README: all listed values are machine-learned estimates of what the stated method would give and should not be cited as calculations or measurements. Some random noise has been added.

With exchange and correlation described by ML-estimated HSE06, the defect binding energy (pair and separate parts all uncharged, positive means bound) for a single N interstitial immediately neighbouring the Mo_i defect in Ge is 2.5 eV.
The ML-estimated HSE06 prediction for the neutral-pair binding energy of substitutional Sb on the Si site next to the Ta interstitial in SiGe is about -0.2 eV.
For the trapping energy (energy released when the neutral cluster binds one more neutral interstitial) of an extra Co atom between lattice sites attached to a complex of one vacancy and one As on adjoining lattice sites in germanium, ML-estimated HSE06 yields about 3.54 eV.
Estimated binding energy (cost of moving the two defects far apart, all species neutral) for the nearest-neighbour configuration of substitutional Te on the Ge site and Nb occupying one Ge site in Ge (Fd-3m) (ML-estimated HSE06): about 1.45 eV.
Note that the ML-estimated HSE06 pair binding strength (energy by which the neutral pair lies below its separate neutral constituents) for Si (Fd-3m) with a single Sc interstitial sitting right next to Se occupying one Si site is about 1.41 eV.
Here the pair binding energy (energy of the isolated neutral defects minus that of the neutral pair) for substitutional Zr next to interstitial Ti in silicon is given by ML-estimated HSE06 as 1.35 eV.
In the ML-estimated HSE06 description of a vacant site bordered by one In and three Zn in substitutional positions in germanium (remark: all defects neutral), the cumulative binding energy is about 3.7 eV.
The trapping energy (energy released when the neutral cluster binds one more neutral interstitial) obtained with ML-estimated HSE06 for Si containing an extra Cr atom between lattice sites attached to a dopant-vacancy complex of composition N3V is 0.56 eV.
Evaluating the binding energy (separated minus paired, all defects neutral) for the nearest-neighbour pair of the Al_i defect and a single Fe interstitial in Ge with ML-estimated HSE06 gives about 1.89 eV.
ML-estimated HSE06 binding energy (cost of moving the two defects far apart, all species neutral) for the Al-on-Si substitution as a nearest neighbour of B at an interstitial site in SiGe, ordered as zinc blende (the real alloy is random): about 1.57 eV.
For SiGe with an extra Al atom between lattice sites sitting right next to Re at a site normally held by Ge, the pair binding strength (energy by which the neutral pair lies below its separate neutral constituents) at the ML-estimated HSE06 level of theory is 2.5 eV.
Q: What is the ML-estimated HSE06 interstitial binding energy (relative to the existing neutral cluster and a distant neutral interstitial, positive if bound) for interstitial W trapped by a dopant-vacancy complex of composition Be2V in silicon? A: 2.4 eV.
Within the ML-estimated HSE06 approximation, the incremental interstitial binding energy for the Ru_i defect held at the vacancy-centred BV cluster in silicon (remark: all defects neutral) takes the value 5.0 eV.
In the ML-estimated HSE06 description of silicon with one P atom in place of a host Si atom sitting right next to one Cr atom in an interstitial position, the binding energy (cost of moving the two defects far apart, all species neutral) is about 0.5 eV.
